Machine-learning estimates for known or invented materials (not first-principles results)

At the ML-r2SCAN with HSE06 band edges level, the ReB2/3C-SiC (001) metal-semiconductor junction (remark: this method failed a lab check) shows an n-SBH of 0.35 eV.

According to ML-r2SCAN with HSE06 band edges, the ScGe/Ga2AsSb (001) metal-semiconductor junction (remark: this method failed a lab check) has an n-SBH of -0.08 eV.

At the ML-r2SCAN with HSE06 band edges level, YAg on GaAs(001) (remark: this method failed a lab check) shows an n-SBH of 0.24 eV.

According to ML-r2SCAN with HSE06 band edges, the MgEr/Si (001) metal-semiconductor junction, with Al segregation (remark: this method failed a lab check; 4f levels left out) has an n-SBH of 0.19 eV.

At the ML-r2SCAN with HSE06 band edges level, the Zr2Ag/diamond (001) metal-semiconductor junction (remark: this method failed a lab check) shows an n-SBH of 4.00 eV.

According to ML-r2SCAN with HSE06 band edges, the ZrN/Si (111) metal-semiconductor junction, with S segregation (remark: this method failed a lab check) has an n-SBH of 0.44 eV.

According to ML-r2SCAN with HSE06 band edges, the ScIr2/ZnSe (001) metal-semiconductor junction (remark: this method failed a lab check) has an n-SBH of 0.81 eV.

According to ML-r2SCAN with HSE06 band edges, V2C on H-terminated diamond(111) (remark: this method failed a lab check) has an n-SBH of 4.63 eV.

According to ML-r2SCAN with HSE06 band edges, the Pt3Te4/Ge (110) metal-semiconductor junction (remark: this method failed a lab check) has an n-SBH of 0.70 eV.

According to ML-r2SCAN with HSE06 band edges, the WIr3/Si (111) metal-semiconductor junction, with Ag segregation (remark: this method failed a lab check) has an n-SBH of 0.67 eV.

According to ML-r2SCAN with HSE06 band edges, the ErZn12/AlGaN2 (10-10) metal-semiconductor junction (remark: this method failed a lab check; 4f levels left out) has an n-SBH of 1.94 eV.

At the ML-r2SCAN with HSE06 band edges level, the YIr2/AlP (110) metal-semiconductor junction (remark: this method failed a lab check) shows an n-SBH of 0.62 eV.

At the ML-r2SCAN with HSE06 band edges level, the ZrH/Si (111) metal-semiconductor junction, with Hf segregation (remark: this method failed a lab check) shows an n-SBH of 0.24 eV.

At the ML-r2SCAN with HSE06 band edges level, the ZrRu/ZnO (0001) metal-semiconductor junction (remark: this method failed a lab check) shows an n-SBH of -0.67 eV.

At the ML-r2SCAN with HSE06 band edges level, the YCu2/CdS (0001) metal-semiconductor junction (remark: this method failed a lab check) shows an n-SBH of -0.37 eV.

At the ML-r2SCAN with HSE06 band edges level, the RhSb/SiGe (001) metal-semiconductor junction (remark: this method failed a lab check) shows an n-SBH of 0.79 eV.

At the ML-r2SCAN with HSE06 band edges level, the TaIr3/InAlAs2 (001) metal-semiconductor junction (remark: this method failed a lab check) shows an n-SBH of 0.65 eV.

According to ML-r2SCAN with HSE06 band edges, the ZrB2/3C-SiC (110) metal-semiconductor junction (remark: this method failed a lab check) has an n-SBH of 0.68 eV.

According to ML-r2SCAN with HSE06 band edges, the Zr3Si2/AlGaN2 (10-10) metal-semiconductor junction (remark: this method failed a lab check) has an n-SBH of 1.55 eV.

According to ML-r2SCAN with HSE06 band edges, the Nb4N5/Cd2SeTe (001) metal-semiconductor junction (remark: this method failed a lab check) has an n-SBH of 0.09 eV.

According to ML-r2SCAN with HSE06 band edges, the IrGe/Ge (110) metal-semiconductor junction (remark: this method failed a lab check) has an n-SBH of 0.68 eV.

At the ML-r2SCAN with HSE06 band edges level, PdCoO2 on AlGaSb2(001) (remark: this method failed a lab check) shows an n-SBH of 0.60 eV.

According to ML-r2SCAN with HSE06 band edges, the Y5Sn3/4H-SiC (0001) metal-semiconductor junction (remark: this method failed a lab check) has an n-SBH of 1.10 eV.

According to ML-r2SCAN with HSE06 band edges, the Sc3RuC4/BeTe (110) metal-semiconductor junction (remark: this method failed a lab check) has an n-SBH of 1.33 eV.